crystal; space group; theory; T_Debye [K]
Ba4PdZn3; I4/mmm; ML-r2SCAN; 158
Gd6RuCl10; P-1; ML-r2SCAN+rVV10; 189
GaCr2Se4; Fd-3m; ML-r2SCAN; 277
Cs2Ni3BC13Te4; P2/m; ML-r2SCAN; 340